Compound; Symmetry; System; Functional; Remark; Formation energy with Fermi level in mid gap [eV]
Gd3MnGaS7; P63; S on Gd's site, in the growth that favours it most; ML-r2SCAN with HSE06 band edges; further charges may be stable; 1.7